Machine-learning estimates, not calculations

Formula; Space group; System; Functional; Remark; Result
ordered Hf0.5Zr0.5O2; Pc; complex of Ta replacing Hf and Ta replacing Hf, ordered alloy; ML-HSE06; shallow levels aren't counted; trap level E_t − E_v (2-/3-) 5.09 eV
4H-SiC; -; complex of F replacing C and a Cr interstitial; ML-HSE06; shallow levels aren't counted; trap level E_t − E_v (2+/+) 1.36 eV
cubic diamond (C); -; complex of substitutional Mg and substitutional Y; ML-predicted HSE06; -; association energy (> 0 is attractive) for Mg_{C}^0 + Y_{C}^0 -> (Mg_{C}–Y_{C})^0 6.87 eV
bixbyite Sc2O3; -; complex of P replacing Sc and P replacing Sc; ML-predicted HSE06; shallow levels aren't counted; trap level E_t − E_v (2+/0) 3.76 eV
wurtzite ZnO; -; complex of Y replacing Zn and a Cl interstitial; ML-estimated HSE06; -; association energy (> 0 is attractive) for Y_{Zn}^+ + Cl_{i}^+ -> (Y_{Zn}–Cl_{i})^2+ -0.36 eV
zinc-blende BAs; F-43m; interstitial vanadium diffusion, q = 0; ML-r2SCAN; -; migration barrier 2.48 eV
cubic In2O3; -; complex of B replacing In and a Na interstitial; estimated HSE06; -; association energy (> 0 is attractive) for B_{In}^0 + Na_{i}^+ -> (B_{In}–Na_{i})^+ 0.55 eV
zinc-blende Si0.5Ge0.5; -; complex of B replacing Si and a Co interstitial, ordered alloy; ML-estimated HSE06; -; association energy (> 0 is attractive) for E_F = E_v + E_g/2 0.5 eV
zinc-blende InP; F-43m; Be on In's site next to C on P's site; ML-estimated HSE06; -; association energy (> 0 is attractive) for neutral pair from neutral constituents -0.19 eV
monoclinic ZrO2; P21/c; Cl on O's site next to I on O's site; surrogate HSE06; -; association energy (> 0 is attractive) for neutral pair from neutral constituents 0.85 eV
monoclinic HfO2; -; complex of Y replacing Hf and a N interstitial; surrogate HSE06; shallow levels aren't counted; donor ionization energy (+/0) 3.48 eV
rock-salt MgO; -; complex of Sn replacing Mg and a Cr interstitial; ML-estimated HSE06; -; association energy (> 0 is attractive) for Sn_{Mg}^0 + Cr_{i}^0 -> (Sn_{Mg}–Cr_{i})^0 0.86 eV
β-Ga2O3; C2/m; Cr_{i} diffusion, q = +4; ML-predicted r2SCAN; -; migration barrier 1.19 eV
low quartz (SiO2); -; complex of Sn replacing Si and an O monovacancy; ML-predicted HSE06; shallow levels aren't counted; acceptor ionization energy (0/-) 6.23 eV
InGaZnO4; P2/m; Y on Zn's site next to interstitial F, an ordered alloy; ML-HSE06; shallow levels aren't counted; trap level E_t − E_v (+/0) 0.53 eV
corundum (Al2O3); -; complex of Ge replacing Al and a Mn interstitial; ML-estimated HSE06; shallow levels aren't counted; trap level E_t − E_v (2-/3-) 7.87 eV